Calculated results with some random noise added

approximate r2SCAN predicts that Ni in interstitial configuration in the +2 charge state in bixbyite Y2O3 (unpaired electrons: 2) has a migration barrier (in all three dimensions) of 0.88 eV.
approximate HSE06 predicts that beryllium in place of one boron atom next to beryllium in place of one boron atom in h-BN [P63/mmc] has an energy gain upon Be_B(0) + Be_B(0) → Be_B–Be_B(0) of 0.59 eV.
approximate r2SCAN gives interstitially diffusing Ni [0] in zinc-blende GaSb a migration barrier (in all three dimensions) of 0.36 eV.
approximate r2SCAN predicts that He_i^0 in BeO [P63mc] (wurtzite) has a rate-limiting migration barrier (along [0 0 1]) of 2.33 eV.
approximate HSE06 predicts that Al on Ge's site next to Ga on Ge's site in rutile GeO2 [P42/mnm] has a complex binding energy with E_F at mid-gap of -0.55 eV.
approximate HSE06 gives the Be_Al-Be_Al complex in zinc-blende AlAs [F-43m] a charge-conserving binding energy for Be_Al(-1) + Be_Al(-1) + h⁺ → Be_Al–Be_Al(-1) of -0.03 eV.
approximate HSE06 predicts that a vacant Si site in the first coordination shell of one F atom in an interstitial position in 4H-SiC (remark: v_Si–F_i can rearrange into a lower defect; v_Si can rearrange into a lower defect) has a complex binding energy for total charge -1 of 3.31 eV.
approximate HSE06 predicts that Ga vacancy in zinc-blende GaAs (remark: v_Ga can rearrange into a lower defect) has a (-2/-3) level measured from the valence band maximum of 0.43 eV.
approximate HSE06 predicts that B on Al's site next to Li on Al's site in wurtzite AlN [P63mc] (remark: the host may rearrange around B_Al–Li_Al(+2)) has a binding energy (positive if they attract) (B_Al(+1) + Li_Al(+1) → B_Al–Li_Al(+2)) of 0.33 eV.
approximate HSE06 predicts that a single Si atom replacing La and Al substituting for La on neighbouring sites in A-La2O3 has a ε(+1/-1) referenced to the valence band edge of 4.24 eV.
approximate HSE06 gives the Sb_Si substitutional defect in the first coordination shell of one F atom in an interstitial position in diamond cubic Si [Fd-3m] a binding energy associated with Sb_Si(+1) + F_i(+1) → Sb_Si–F_i(+2) of -0.53 eV.
approximate HSE06 predicts that the H_i defect paired with one Mg atom in place of a host Ti atom at nearest-neighbour distance in anatase (TiO2) (remark: the host may rearrange around Mg_Ti–H_i(+1)) has a fixed-charge binding energy (q = +1) of 0.18 eV.